compound	symmetry	case	theory	remark	result
LaBi(100) (Fm3̄m) grown on BaPbO₃(100) (Pm3̄m)	-	-	ML-r2SCAN+rVV10	this method failed a lab check	work of separation 2.69 J/m^2
CaCu9Al4	I4/mcm	-	ML-r2SCAN meta-GGA	-	predicted E_gap 0.00 eV
Gd2Zr2O7	P321	-	ML-r2SCANh	without LO-TO splitting	ω_max(Γ) 751 cm-1
CuNi₃Ca₄	Pmm2, no. 25	-	ML-r2SCAN meta-GGA	-	shear modulus 22.9 GPa
amorphous 45.7TiO₂·29.3GeO₂·8.7Al₂O₃·16.3ZrO₂	-	-	ML-r2SCAN+rVV10	a learned potential made the glass	elastic modulus 108 GPa
PtCuRbS₃	P6₃/mcm, no. 193	neutral Rb vacancy, Rb-rich	ML-r2SCAN+rVV10	-	defect formation enthalpy ΔH_f 3.10 eV
film of Na₂S(111) (Fm3̄m) on Sr₃SiO₅(100) (P4/ncc)	-	-	ML-r2SCAN+rVV10 with HSE06 band edges	-	valence band offset of Na₂S with respect to Sr₃SiO₅ 0.20 eV
SrTiB₂O₆(011̄2)	R3̄, no. 148	-	an ML model of the study of adsorption in HSE06+D4 (starting from r2SCAN's structures)	-	E_ads of HCOO (HSE06+D4) 0.11 eV
amorphous Si₃Se₁₇S₈₀	-	-	ML-r2SCAN with HSE06's shift	a learned potential made the glass; this method failed a lab check	predicted Tauc-plot optical bandgap 2.22 eV
Bi₉Ta₂Zr₁₅S₉	Ibam, no. 72	-	ML-r2SCAN meta-GGA	-	incompressibility 95 GPa
LaNdAg2Se4	C2/c	-	ML-r2SCAN+rVV10	4f levels left out	predicted E_gap 1.53 eV
CdSe(0001)–CuGa₂ interface	-	-	ML-r2SCAN meta-GGA	-	interfacial energy 0.40 J/m^2
AlZr₄N₂(130)	Cmcm, no. 63	-	ML-r2SCAN meta-GGA	-	r2SCAN-calculated oxygen adsorption energy ΔE_O -3.21 eV
Rb2LaAl3Cd2Te8Se	P-1	temperature: 300	ML-r2SCAN+rVV10	-	isotopically pure average lattice thermal conductivity at 300 K (r2SCAN, BTE) 0.40 W/m·K
Ba₀.₅Pb₀.₅Zr₀.₂₅Hf₀.₇₅O₃/SrZrO₃ heterojunction grown on Ba₀.₅Pb₀.₅Zr₀.₅Ti₀.₅O₃(001)	-	-	an ML model of a dielectric-dependent hybrid + spin-orbit coupling	this method failed a lab check	conduction band offset of SrZrO₃ with respect to Ba₀.₅Pb₀.₅Zr₀.₂₅Hf₀.₇₅O₃ 0.89 eV
IrFeSc₃Lu₃O₂(010)	Cm, no. 8	-	ML-RPBE	-	H adsorption energy (RPBE) -0.89 eV
Y2TeP2Se6S	C2/m	-	ML-r2SCAN+rVV10	-	predicted E_gap 1.06 eV
Cu(001) bonded to β-NaFeO2-structured MgSiN₂(100)	-	-	ML-r2SCAN+rVV10 with HSE06 band edges	-	E_c − E_F at the interface 3.26 eV
ordered Sr₀.₅Ba₀.₅Br₂(110)	C2/m, no. 12	-	ML-r2SCAN meta-GGA	-	ionization potential (IP) 7.05 eV
Ag (metallic silver)	Fm3̄m, no. 225	dilute Sn impurity	ML-r2SCAN meta-GGA	-	solution enthalpy referenced to the pure solute element 0.04 eV
β-Al0.5In0.25Ga1.25O3/β-Al0.75Ga1.25O3 on β-Al0.25Ga1.75O3(−201)	-	-	an ML model of a dielectric-dependent hybrid + spin-orbit coupling	this method failed a lab check	valence band offset of β-Al₀.₅In₀.₂₅Ga₁.₂₅O₃ with respect to β-Al₀.₇₅Ga₁.₂₅O₃ 0.28 eV
SrBiF7	P21/m	-	ML-r2SCAN meta-GGA	-	effective hole mass 8.0 mₑ
C27H26O5S	P1	-	ML-GW (G0W0@r2SCAN)	-	predicted E_gap 5.51 eV
amorphous 65.8ZnO·21.5In₂O₃·7.4Ga₂O₃·5.4Ta₂O₅	-	-	ML-r2SCAN with HSE06's shift	a learned potential made the glass; this method failed a lab check	predicted Tauc-plot optical bandgap 2.60 eV